{"compound": "Ni(Br) alloy at 450 K", "method": "ML-DFT-r2SCAN", "free energy of grain boundary segregation [eV]": -1.30}
{"compound": "Pt in Al at 450 K", "method": "ML-DFT-r2SCAN", "free energy of grain boundary segregation [eV]": -0.57}
{"compound": "La in Rh at 550 K", "method": "ML-DFT-r2SCAN", "free energy of grain boundary segregation [eV]": -1.81}
{"compound": "Cu(Fe) alloy at 800 K", "method": "ML-DFT-r2SCAN", "free energy of grain boundary segregation [eV]": -0.14}
{"compound": "K impurity in Ti at T = 550 K", "method": "ML-DFT-r2SCAN", "free energy of grain boundary segregation [eV]": -0.53}
{"compound": "Au(As) alloy at 800 K", "method": "ML-DFT-r2SCAN", "free energy of grain boundary segregation [eV]": -0.38}
{"compound": "Ag(Mg) alloy at 550 K", "method": "ML-DFT-r2SCAN", "free energy of grain boundary segregation [eV]": -0.14}
{"compound": "Ti(Re) alloy at 600 K", "method": "ML-DFT-r2SCAN", "free energy of grain boundary segregation [eV]": -0.44}
{"compound": "Al(Zn) alloy at 500 K", "method": "ML-DFT-r2SCAN", "free energy of grain boundary segregation [eV]": -0.16}
{"compound": "Pd(Au) alloy at 500 K", "method": "ML-DFT-r2SCAN", "free energy of grain boundary segregation [eV]": -0.17}
{"compound": "Ti(Ni) alloy at 650 K", "method": "ML-DFT-r2SCAN", "free energy of grain boundary segregation [eV]": -0.63}
{"compound": "Pd(B) alloy at 850 K", "method": "ML-DFT-r2SCAN", "free energy of grain boundary segregation [eV]": -0.30}
{"compound": "W(Li) alloy at 400 K", "method": "ML-DFT-r2SCAN", "free energy of grain boundary segregation [eV]": -0.85}
{"compound": "Ag(Se) alloy at 550 K", "method": "ML-DFT-r2SCAN", "free energy of grain boundary segregation [eV]": -0.33}
{"compound": "Au in Ru at 700 K", "method": "ML-DFT-r2SCAN", "free energy of grain boundary segregation [eV]": -0.69}
{"compound": "Al(B) alloy at 550 K", "method": "ML-DFT-r2SCAN", "free energy of grain boundary segregation [eV]": -0.82}
{"compound": "Ni(Re) alloy at 400 K", "method": "ML-DFT-r2SCAN", "free energy of grain boundary segregation [eV]": -0.16}
{"compound": "C dissolved in Co (hcp) at 650 K", "method": "ML-DFT-r2SCAN", "free energy of grain boundary segregation [eV]": -0.55}
{"compound": "Tl in Ta at 650 K", "method": "ML-DFT-r2SCAN", "free energy of grain boundary segregation [eV]": -0.52}
{"compound": "Ni(K) alloy at 550 K", "method": "ML-DFT-r2SCAN", "free energy of grain boundary segregation [eV]": -2.01}
{"compound": "Pd(Tl) alloy at 600 K", "method": "ML-DFT-r2SCAN", "free energy of grain boundary segregation [eV]": -0.27}
{"compound": "Ni(Tc) alloy at 750 K", "method": "ML-DFT-r2SCAN", "free energy of grain boundary segregation [eV]": -0.22}
{"compound": "Au in Cu at 700 K", "method": "ML-DFT-r2SCAN", "free energy of grain boundary segregation [eV]": -0.32}
{"compound": "Ti in Cu at 500 K", "method": "ML-DFT-r2SCAN", "free energy of grain boundary segregation [eV]": -0.45}
{"compound": "Ir(Na) alloy at 750 K", "method": "ML-DFT-r2SCAN", "free energy of grain boundary segregation [eV]": -0.90}
{"compound": "Li dissolved in Co (hcp) at 900 K", "method": "ML-DFT-r2SCAN", "free energy of grain boundary segregation [eV]": -0.19}
{"compound": "Cu(Sn) alloy at 400 K", "method": "ML-DFT-r2SCAN", "free energy of grain boundary segregation [eV]": -0.63}
{"compound": "Pd(Cl) alloy at 650 K", "method": "ML-DFT-r2SCAN", "free energy of grain boundary segregation [eV]": -0.85}
{"compound": "Ni(Mn) alloy at 500 K", "method": "ML-DFT-r2SCAN", "free energy of grain boundary segregation [eV]": -0.22}
{"compound": "Ru(Co) alloy at 700 K", "method": "ML-DFT-r2SCAN", "free energy of grain boundary segregation [eV]": -0.33}
{"compound": "Mo(Y) alloy at 900 K", "method": "ML-DFT-r2SCAN", "free energy of grain boundary segregation [eV]": -1.40}
{"compound": "Mn dissolved in Co (hcp) at 400 K", "method": "ML-DFT-r2SCAN", "free energy of grain boundary segregation [eV]": -0.23}